crystal; space group; method; remark; highest optical phonon frequency at Γ [1/cm]
Ba7Pd(BO3)6; R-3, rhombohedral; ML-r2SCAN meta-GGA; without LO-TO splitting; 1328
Ba6SrMn2Mo4O22; Pm, monoclinic; ML-r2SCAN meta-GGA; without LO-TO splitting; 848